| Crystal | Symmetry | Functional | Shear modulus G [GPa] |
|---|---|---|---|
| CuNb2Ge2 | No. 2 | ML-r2SCAN+rVV10 | 82 |